Machine-learning estimates, not calculations

| Formula | Theory | Remark | Work of separation [J m-2] |
|---|---|---|---|
| Fm-3m ThN(100) on Im-3m Fe(110) | surrogate r²SCAN+rVV10 | - | 2.67 |
| Fm-3m TbTe(100) on I41/amd Sn(100) | surrogate r²SCAN+rVV10 | - | 0.93 |
| hexagonal Mg (10$\bar{1}$0)/CrB-type NiB (010) | surrogate r²SCAN+rVV10 | - | 2.26 |
| Co(0001) on SrMoO3(110) (cubic perovskite structure) | surrogate r²SCAN+rVV10 | this method has passed no lab check, and failed one on pairs that react | 2.04 |
| rhombohedral KLaTe$_2$ (01$\bar{1}$2)/tetragonal CuGaS$_2$ (101) | surrogate r²SCAN+rVV10 | - | 0.73 |
| TiN (001)/MnP-structured NiGe (011) | surrogate r²SCAN+rVV10 | this method has passed no lab check, and failed one on pairs that react | 1.47 |
| rhombohedral NiS (11$\bar{2}$0)/A15 Cr$_3$Si (100) | surrogate r²SCAN+rVV10 | - | 3.04 |
| P63/mmc TiSe(10-10) on Pm-3n Nb3Sn(110) | surrogate r²SCAN+rVV10 | - | 2.79 |
| SnSe (100) (Pnma)/pyrochlore Ca$_2$Nb$_2$O$_7$ (110) | surrogate r²SCAN+rVV10 | - | 0.33 |
| TaN (11$\bar{2}$0) (P$\bar{6}$m2)/cubic PtAl (111) | surrogate r²SCAN+rVV10 | - | 3.49 |
| orthorhombic YSi (111)/body-centered tetragonal In (001) | surrogate r²SCAN+rVV10 | - | 1.4 |
| Al (001)/rock salt-structured NaCl (110) | surrogate r²SCAN+rVV10 | this method failed a lab check: a work of adhesion's change between two substrates | 0.33 |
| C15 NdMg$_2$ (111)/cubic YB$_{12}$ (111) | surrogate r²SCAN+rVV10 | - | 3.62 |
| tetragonal Cu$_2$ZnSiTe$_4$ (001)/cubic BaSnO$_3$ (110) | surrogate r²SCAN+rVV10 | - | 0.81 |
| hexagonal Co (10$\bar{1}$1)/B2 HoMg (110) | surrogate r²SCAN+rVV10 | - | 3.29 |
| Ir(111) on B-ended MoB2(0001) (rhombohedral MoB2 structure) | surrogate r²SCAN+rVV10 | this method has passed no lab check, and failed one on pairs that react | 4.09 |